Ag2ZnSiO4 [P2_12_12_1] / ML-r2SCAN+rVV10 and r2SCAN / largest squared electromechanical coupling coefficient for thickness vibration 0.88 %